1. MgOH·H2O (space group C2/m): ML-r²SCAN and r²SCAN+rVV10 electronic contribution to the dielectric constant 2.43
2. Sn4(C2O4)(PO4)2 (space group P21/c): ML-HSE06 electronic contribution to the dielectric constant 3.46
3. SrLaAgTe4S8 (space group Cmcm): ML-r2SCAN clamped-ion permittivity ε∞ computed with the r2SCAN functional 11.2
4. CdInZrF7 (space group Cmcm): ML-HSE06 electronic contribution to the dielectric constant 2.71
5. Rb6Ga4Ge3Se9S6 (space group C2/m): ML-HSE06 electronic contribution to the dielectric constant 4.08
6. GaYZn2As2O2 (space group P4mm): ML-HSE06 electronic contribution to the dielectric constant 8.6
7. TiTl2Mo2Se8 (space group Fmm2): ML-r²SCAN and r²SCAN+rVV10 electronic contribution to the dielectric constant 11.3
8. In6MoO12 (space group R-3): ML-r2SCAN electronic contribution to the dielectric constant 5.24